Machine-learning estimates for real and hypothetical materials (not calculations)

| crystal | symmetry | system | method | remark | result |
|---|---|---|---|---|---|
| LuRh2 (100)/Ag2WS4 (001) (I-42m) interface | - | - | ML-r²SCAN+rVV10 with HSE06 band edges | this method failed a lab check | Schottky barrier Φn 0.64 eV |
| hexagonal Y2MgRu3 intermetallic | P6_3/mmc | - | ML-r2SCAN meta-GGA | - | ΔHf -0.23 eV per atom |
| Fm-3m CoSi2(111) on F-43m CdS(110) | - | - | ML-r²SCAN+rVV10 with HSE06 band edges | this method failed a lab check | Schottky barrier Φn 0.08 eV |
| orthorhombic SrAg2SnSe4 (strontium silver tin selenide) | I222 | - | ML-r²SCAN and r²SCAN+rVV10 | - | static k value 14.6 |
| In0.9375Ga0.0625As/Al0.5625Ga0.4375As0.25Sb0.75 heterostructure on a (110) Cd0.75Mg0.25Se substrate | - | - | ML-HSE06+SOC | this method failed a lab check | Ev(In0.9375Ga0.0625As) - Ev(Al0.5625Ga0.4375As0.25Sb0.75) -0.30 eV |
| monoclinic Ga5Bi4 intermetallic | C2/m | - | ML-r2SCAN meta-GGA | - | estimated E_gap 0.00 eV |
| HfTiGa2Pt | Amm2 | Ga migration by the vacancy mechanism, path: the easiest | ML-r²SCAN on a learned potential's paths | - | Em 0.71 eV |
| β-Al0.75Ga1.25O3/β-Al1.25In0.25Ga0.5O3 on β-Al1.5Ga0.5O3(010) | - | - | an ML model of a dielectric-dependent hybrid+SOC | this method failed a lab check | Ec(β-Al1.25In0.25Ga0.5O3) - Ec(β-Al0.75Ga1.25O3) -0.12 eV |